# Surrogate-model predictions for real and hypothetical materials (not calculations)

We ran ML-DFT (r2SCAN) on a (1 0 -1)-oriented surface of Sn6Sc3LaTe12 (space group P-1, #2) and found that its ionization energy is 4.65 eV.
We ran ML-r²SCAN+rVV10 on Ge–Sb–Se glass (20 at.% Ge, 6 at.% Sb and 74 at.% Se) (remark: a learned potential made the glass) and found that its mass density (ρ) is 4.32 g/cm³.
When a (0 0 1)-oriented surface of Np4O11 (space group P2_1/c, #14) is calculated with ML-DFT (r2SCAN), the γ_surf is 0.64 J m-2.
When a B-on-C substitution (BC) in dry ice (carbon dioxide) is calculated with an ML model of the study of a defect (r²SCAN+rVV10, against HSE06's band edges, with one trapped carrier's self-interaction removed) (remark: further charges may be stable), the mid-gap defect formation energy in the most favourable chemical-potential limit is 3.35 eV.
When Al0.51Ti0.34Si0.15Ox glass is calculated with an ML model of a learned potential, the mass density (ρ) is 3.26 g/cm³.
When Ca2SrO3 (space group Immm, #71) is calculated with ML-DFT (r2SCAN), the predicted E_g is 3.86 eV.
We ran ML-r²SCAN+U on SnCoMgF6 (space group P312, #149) and found that its effective hole mass is 1.95 m_e.
When a Li-on-Zn substitution (LiZn) in Zn2SeS (space group R3m, #160) (growth conditions giving the lowest defect formation energy) is calculated with ML-r²SCAN with HSE06 band edges (remark: further charges may be stable), the ΔH_f (E_F = E_VBM + E_g/2) is -0.20 eV.